Estimates for ideal, clean interfaces

1. In2O3 (01−12) (corundum structure) with an Ag (111) overlayer: ML-r2SCAN+rVV10 (remark: this method failed a lab check: a work of adhesion's change between two substrates) ideal work of separation (W_sep) 1.3 J m-2